# ML estimates for materials that may not exist (not simulated directly)

Crystal & Space group & Case & Functional & Remark & Result \\
\hline
Im-3m Cr(100) on Pnma YAlO3(001) & - & - & ML-r2SCAN+rVV10 with HSE06 band edges & this method failed a lab check & electron injection barrier 2.87 eV \\
a-Ge$_{0.18}$As$_{0.51}$Se$_{0.31}$ & - & - & an ML model of a learned potential & - & density 4.46 g/cm³ \\
Cs2Hg2CdS4 & Pbcn & (111) surface & ML-r2SCAN+rVV10 & - & surface energy γ 0.35 J/m2 \\
orthorhombic Th$_3$Fe$_9$Te$_3$Au$_5$S(100) surface & F222 & - & an ML model of the study of adsorption in HSE06+D4 (starting from r2SCAN's structures) & - & OH adsorption energy (HSE06+D4) -1.41 eV \\